# Machine-learning estimates for materials that may not exist

ML-r2SCAN meta-GGA gives Hg<sub>4</sub>IrRh<sub>3</sub> intermetallic (P4/mmm, tetragonal) a modulus of rigidity (G) of 40 GPa.
ML-HSE06 hybrid DFT predicts that Mn<sub>5</sub>SnO<sub>12</sub> (manganese tin oxide) (C2/m, monoclinic) has an estimated energy band gap of 3.1 eV.
ML-r2SCAN meta-GGA predicts that a (201)-oriented surface of Hf (P4<sub>2</sub>/mnm, tetragonal) has a work function Φ of 3.7 eV.
ML-r²SCAN, quasi-harmonic to first order gives Cu<sub>3</sub>Se<sub>2</sub>Cl (P-1, triclinic) a direction-averaged linear expansion coefficient α<sub>L</sub>(300 K) computed with the r2SCAN functional of 17 ppm/K.
ML-r2SCAN meta-GGA predicts that Gd<sub>20</sub>Ti<sub>12</sub>Cu<sub>3</sub>C<sub>4</sub>O (I-4m2, tetragonal) has a K<sub>0</sub> of 63 GPa.
ML-r²SCANh predicts that In<sub>2</sub>MoO<sub>6</sub> (indium molybdenum oxide) (P4<sub>2</sub>/mnm, tetragonal) has a high-frequency relative permittivity of 5.3.
ML-r²SCAN and r²SCAN+rVV10 predicts that Rb<sub>3</sub>CdCl<sub>5</sub> (rubidium cadmium chloride) (I4/mcm, tetragonal) has a static dielectric constant κ of 6.5.
an ML model of a learned potential gives Te<sub>46</sub>Sb<sub>19</sub>Ge<sub>14</sub>Se<sub>13</sub>As<sub>8</sub> glass a mass per unit volume of 5.4 g/cc.
ML-r²SCAN+rVV10 predicts that BaCaZnI<sub>3</sub>Br<sub>3</sub> (P-1, triclinic) has a hole mass of 2.1 mₑ.
an ML model of an optimally tuned hybrid with spin-orbit coupling gives Ga<sub>16</sub>BiAs<sub>15</sub> (gallium bismuth arsenide) (I-43m, cubic) an estimated energy band gap of 1.0 eV.
ML-HSE06 hybrid DFT gives Cd<sub>5</sub>BeSe<sub>4</sub>Br<sub>4</sub> (P222, orthorhombic) an estimated energy band gap of 2.4 eV.
ML-r²SCAN+U predicts that CuPd<sub>3</sub>Sn<sub>4</sub>O<sub>12</sub> (copper palladium tin oxide) (Amm2, orthorhombic) has a CBM effective mass of 3 mₑ.